Surrogate-model predictions

orthorhombic NiB (110)/cubic HfO2 (110) stack by estimated r2SCAN+rVV10 (remark: this method failed a lab check: work of separation) -> interface separation energy 1.44 J m⁻²
hexagonal AlB2 (10-12)/cubic NbN (100) stack by estimated r2SCAN+rVV10 -> interface separation energy 2.47 J m⁻²
monoclinic NbSb2 (20-1)/orthorhombic GdAlO3 (001) stack by estimated r2SCAN+rVV10 (remark: this method failed a lab check: work of separation) -> interface separation energy 0.46 J m⁻²
cubic AlSb (110)/monoclinic Y2Si2O7 (010) stack by estimated r2SCAN+rVV10 -> interface separation energy 0.43 J m⁻²
tetragonal Pt3Ge (112)/cubic BaNbO3 (110) stack by estimated r2SCAN+rVV10 -> interface separation energy 2.14 J m⁻²
hexagonal Re (10-10)/rhombohedral RbTbS2 (10-14) stack by estimated r2SCAN+rVV10 (remark: this method failed a lab check: work of separation) -> interface separation energy 1.73 J m⁻²
cubic Na (110)/cubic ScS (100) stack by estimated r2SCAN+rVV10 -> interface separation energy 0.44 J m⁻²
cubic HfMo2 (110)/orthorhombic Pd3B (001) stack by estimated r2SCAN+rVV10 -> interface separation energy 4.57 J m⁻²
I4/mmm Cs2HgO2(001) on I-42d AgAlTe2(110) by estimated r2SCAN+rVV10 -> interface separation energy 0.33 J m⁻²
orthorhombic CrB4 (101)/cubic Rb3AuO (100) stack by estimated r2SCAN+rVV10 (remark: this method failed a lab check: work of separation) -> interface separation energy 1.08 J m⁻²
cubic C (111)/monoclinic Ca3V2O8 (100) stack by estimated r2SCAN+rVV10 -> interface separation energy 1.12 J m⁻²
hexagonal CrSb (10-10)/hexagonal WC (10-10) stack by estimated r2SCAN+rVV10 -> interface separation energy 2.44 J m⁻²
hexagonal Tb (0001)/hexagonal Hf5Ge3 (10-11) stack by estimated r2SCAN+rVV10 -> interface separation energy 3.01 J m⁻²
W (110) (Im-3m)/cubic Ni (100) stack by estimated r2SCAN+rVV10 -> interface separation energy 5.32 J m⁻²
tetragonal Hf3Te2 (001)/cubic LiZn (111) stack by estimated r2SCAN+rVV10 -> interface separation energy 0.68 J m⁻²
hexagonal ZrB2 (11-20)/cubic FeNi3 (100) stack by estimated r2SCAN+rVV10 -> interface separation energy 4.1 J m⁻²